Surrogate-model predictions for known or invented materials:

* BaCoSi4O10 [P-1]: ML-r²SCAN+U electron effective mass 1.30 m₀
* RbLi4TaO5 [P-1, no. 2]: ML-DFT (r2SCAN) electron effective mass 2.8 m₀
* LiVCoGa [F-43m, no. 216]: ML-DFT (r2SCAN) electron effective mass 0.89 m₀
* BaNiYBiO6 [P-1, no. 2]: ML-DFT (r2SCAN) electron effective mass 0.70 m₀
* BaBeAl8Se14 [P2_1/c, no. 14]: ML-r²SCAN+rVV10 electron effective mass 0.50 m₀
* LiCoO2 (lithium cobaltate) [P6_3/mmc, no. 194]: ML-r²SCAN, without spin-orbit coupling, over all directions electron effective mass 1.70 m₀
* CaLaSi4N7 [P2_1, no. 4]: ML-DFT (r2SCAN) electron effective mass 1.93 m₀
* NaLa2NbO6 [P21/c]: ML-DFT (r2SCAN) electron effective mass 3.1 m₀
* Na4CoAuO5 [Cmcm, no. 63]: ML-r²SCAN+U electron effective mass 13.2 m₀
* LiAlCr2V2O8 [Cmc2_1, no. 36]: ML-r²SCAN+U electron effective mass 11.8 m₀
* Tl2SnCl5F [I4mm, no. 107]: ML-r²SCAN+rVV10 electron effective mass 0.56 m₀
* GaScO2Se [P2_1/m, no. 11]: ML-DFT (r2SCAN) electron effective mass 0.75 m₀
* Cs2WBr4Cl2 [C2/m, no. 12]: ML-r²SCAN+U+rVV10 electron effective mass 6.8 m₀
* Rb5BeCl3F16 [P2/c]: ML-DFT (r2SCAN) electron effective mass 12.1 m₀
* TiSiSn2 [I-42d]: ML-DFT (r2SCAN) electron effective mass 0.71 m₀
* K9Ba3Np6Se2S22 [P2_12_12_1, no. 19]: ML-r²SCAN+rVV10 electron effective mass 11.4 m₀
* Rb2YLaSe4 [P2/m, no. 10]: ML-r²SCAN+rVV10 electron effective mass 0.61 m₀
* Tl2HBr3 [P1, no. 1]: ML-r²SCAN+rVV10 electron effective mass 0.62 m₀
* Mg2ZnF6 [Pnnm, no. 58]: ML-DFT (r2SCAN) electron effective mass 0.56 m₀
* In2Y2US6 [C2/m]: ML-r²SCAN+rVV10 electron effective mass 6.6 m₀
* CdPt(VO4)2 [C2/m, no. 12]: ML-DFT (r2SCAN) electron effective mass 2.06 m₀
* Zn5Si12Te8O45 [P-1]: ML-DFT (r2SCAN) electron effective mass 2.73 m₀
* Gd3OPTe2 [Pnma, no. 62]: ML-DFT (r2SCAN) electron effective mass 0.74 m₀
* Fr4CrFe3Br3Cl9 [P-1, no. 2]: ML-r²SCAN+U+rVV10 electron effective mass 12.2 m₀
* SrMnGeCl6 [C2/c, no. 15]: ML-r²SCAN+U electron effective mass 1.95 m₀
* InGaAl2Br8 [P-3m1, no. 164]: ML-r²SCAN+rVV10 electron effective mass 0.76 m₀
* C9H11AlO2S [P-1, no. 2]: ML-r²SCAN+rVV10 electron effective mass 5.3 m₀
* Ag2SnGeS4 [Pmn2_1, no. 31]: ML-DFT (r2SCAN) electron effective mass 0.63 m₀
* Sb3CuSe5 [C2/m, no. 12]: ML-DFT (r2SCAN) electron effective mass 0.260 m₀
* Pt2GeS6 [P2/m, no. 10]: ML-r²SCAN+rVV10 electron effective mass 0.68 m₀
* AlMoO5 [P4/n, no. 85]: ML-r²SCAN+U+rVV10 electron effective mass 4.9 m₀
* NaRaBi [P-62m]: ML-r²SCAN+rVV10 electron effective mass 0.097 m₀